Surrogate-model predictions

* cubic K2SnCl6(110)/fluorite ThO2(111) interface: estimated r2SCAN+rVV10 work of separation per unit area 0.3 J m-2